A fitted model's guesses for known or invented materials (not simulated directly)

## cubic Cu₃Co (Pm3̄m), Cu hopping between interstitial positions, path: the easiest
ML-r²SCAN on a learned potential's paths results
Em: 0.13 eV

## SrNiO3 (P63/mmc), O migration by the vacancy mechanism, charge: -2, path: the easiest
ML-r²SCAN+U on a learned potential's paths results
Em: 1.39 eV